At the ML-r2SCAN with HSE06's shift level, non-crystalline aluminum yttrium oxide (Al$_{0.84}$Y$_{0.16}$O$_{1.5}$) (remark: a learned potential made the glass; this method failed a lab check) shows a predicted Tauc gap of 5.8 eV. According to ML-r2SCAN with HSE06's shift, amorphous Ge39As30Se31 (remark: a learned potential made the glass; this method failed a lab check) has a predicted Tauc gap of 0.7 eV. At the ML-r2SCAN with HSE06's shift level, amorphous Sn83In14Si3 oxide (remark: a learned potential made the glass; this method failed a lab check) shows a predicted Tauc gap of 2.2 eV. At the ML-r2SCAN with HSE06's shift level, non-crystalline boron aluminum oxide (B$_{0.76}$Al$_{0.24}$O$_{1.5}$) (remark: a learned potential made the glass; this method failed a lab check) shows a predicted Tauc gap of 7.4 eV. At the ML-r2SCAN with HSE06's shift level, non-crystalline Hf-La-Al-O-N (cation ratio Hf:La:Al = 79:11:10, N/(N+O) = 0.34) (remark: a learned potential made the glass; this method failed a lab check) shows a predicted Tauc gap of 3.6 eV. According to ML-r2SCAN with HSE06's shift, non-crystalline TiNbBaO$_x$ (Ti:Nb:Ba = 60:25:15) (remark: a learned potential made the glass; this method failed a lab check) has a predicted Tauc gap of 4.2 eV. At the ML-r2SCAN with HSE06's shift level, non-crystalline SnSiInO$_x$ (Sn:Si:In = 46:32:22) (remark: a learned potential made the glass; this method failed a lab check) shows a predicted Tauc gap of 3.0 eV. At the ML-r2SCAN with HSE06's shift level, amorphous Al87Te13 oxynitride with 50% N (remark: a learned potential made the glass; this method failed a lab check) shows a predicted Tauc gap of 3.7 eV. According to ML-r2SCAN with HSE06's shift, non-crystalline Ge–Si–As (7 at.% Ge, 41 at.% Si and 52 at.% As) (remark: a learned potential made the glass; this method failed a lab check) has a predicted Tauc gap of 1.2 eV. According to ML-r2SCAN with HSE06's shift, amorphous Si25S75 (remark: a learned potential made the glass; this method failed a lab check) has a predicted Tauc gap of 3.1 eV. According to ML-r2SCAN with HSE06's shift, non-crystalline Si-Al-O-N (cation ratio Si:Al = 68:32, N/(N+O) = 0.38) (remark: a learned potential made the glass; this method failed a lab check) has a predicted Tauc gap of 5.4 eV. At the ML-r2SCAN with HSE06's shift level, non-crystalline HfSnScO$_x$ (Hf:Sn:Sc = 62:30:8) (remark: a learned potential made the glass; this method failed a lab check) shows a predicted Tauc gap of 4.3 eV. At the ML-r2SCAN with HSE06's shift level, non-crystalline Na–Sb–Te (12 at.% Na, 54 at.% Sb and 34 at.% Te) (remark: a learned potential made the glass; this method failed a lab check) shows a predicted Tauc gap of 0.5 eV. According to ML-r2SCAN with HSE06's shift, non-crystalline ZrZnAlSiO$_x$ (Zr:Zn:Al:Si = 57:32:6:5) (remark: a learned potential made the glass; this method failed a lab check) has a predicted Tauc gap of 5.0 eV. At the ML-r2SCAN with HSE06's shift level, non-crystalline Fe–As–Se (20 at.% Fe, 2 at.% As and 78 at.% Se) (remark: a learned potential made the glass; this method failed a lab check) shows a predicted Tauc gap of 1.5 eV. According to ML-r2SCAN with HSE06's shift, non-crystalline silicon lanthanum magnesium boron oxide (La/(Si+La+Mg+B) = 0.12, Mg/(Si+La+Mg+B) = 0.02, B/(Si+La+Mg+B) = 0.02) (remark: a learned potential made the glass; this method failed a lab check) has a predicted Tauc gap of 6.7 eV. At the ML-r2SCAN with HSE06's shift level, non-crystalline SiBYO$_x$ (Si:B:Y = 49:36:15) (remark: a learned potential made the glass; this method failed a lab check) shows a predicted Tauc gap of 6.8 eV. At the ML-r2SCAN with HSE06's shift level, non-crystalline Ge–As–Se–S (15 at.% Ge, 17 at.% As, 43 at.% Se and 25 at.% S) (remark: a learned potential made the glass; this method failed a lab check) shows a predicted Tauc gap of 2.0 eV. At the ML-r2SCAN with HSE06's shift level, amorphous Te62Ba38 oxide (remark: a learned potential made the glass; this method failed a lab check) shows a predicted Tauc gap of 3.8 eV. At the ML-r2SCAN with HSE06's shift level, non-crystalline aluminum bismuth oxide (Bi/(Al+Bi) = 0.45) (remark: a learned potential made the glass; this method failed a lab check) shows a predicted Tauc gap of 3.7 eV. At the ML-r2SCAN with HSE06's shift level, amorphous P67Lu33 oxynitride with 8% N (remark: a learned potential made the glass; this method failed a lab check) shows a predicted Tauc gap of 6.4 eV. At the ML-r2SCAN with HSE06's shift level, amorphous Si54Al46 oxynitride with 33% N (remark: a learned potential made the glass; this method failed a lab check) shows a predicted Tauc gap of 5.4 eV. At the ML-r2SCAN with HSE06's shift level, non-crystalline LaZrMgTiO$_x$ (La:Zr:Mg:Ti = 45:26:21:8) (remark: a learned potential made the glass; this method failed a lab check) shows a predicted Tauc gap of 4.8 eV. According to ML-r2SCAN with HSE06's shift, amorphous W81Sr19 oxynitride with 94% N (remark: a learned potential made the glass; this method failed a lab check) has a predicted Tauc gap of 2.8 eV. At the ML-r2SCAN with HSE06's shift level, non-crystalline HfGaAlMgO$_x$ (Hf:Ga:Al:Mg = 36:28:21:15) (remark: a learned potential made the glass; this method failed a lab check) shows a predicted Tauc gap of 5.1 eV. According to ML-r2SCAN with HSE06's shift, non-crystalline Ge–Te–Se (17 at.% Ge, 74 at.% Te and 9 at.% Se) (remark: a learned potential made the glass; this method failed a lab check) has a predicted Tauc gap of 0.7 eV. According to ML-r2SCAN with HSE06's shift, amorphous Al77Hf12Si11 oxide (remark: a learned potential made the glass; this method failed a lab check) has a predicted Tauc gap of 6.0 eV. At the ML-r2SCAN with HSE06's shift level, non-crystalline Si-Zn-Al-B-O-N (cation ratio Si:Zn:Al:B = 83:8:6:3, N/(N+O) = 0.22) (remark: a learned potential made the glass; this method failed a lab check) shows a predicted Tauc gap of 5.3 eV. At the ML-r2SCAN with HSE06's shift level, non-crystalline ZrSiLaNbO$_x$ (Zr:Si:La:Nb = 31:30:26:13) (remark: a learned potential made the glass; this method failed a lab check) shows a predicted Tauc gap of 4.8 eV. At the ML-r2SCAN with HSE06's shift level, non-crystalline Ge–As–Te (43 at.% Ge, 21 at.% As and 36 at.% Te) (remark: a learned potential made the glass; this method failed a lab check) shows a predicted Tauc gap of 0.4 eV. At the ML-r2SCAN with HSE06's shift level, non-crystalline SiHfBaTiO$_x$ (Si:Hf:Ba:Ti = 47:24:15:14) (remark: a learned potential made the glass; this method failed a lab check) shows a predicted Tauc gap of 4.6 eV. According to ML-r2SCAN with HSE06's shift, non-crystalline Si-Mg-O-N (cation ratio Si:Mg = 88:12, N/(N+O) = 0.3) (remark: a learned potential made the glass; this method failed a lab check) has a predicted Tauc gap of 5.5 eV.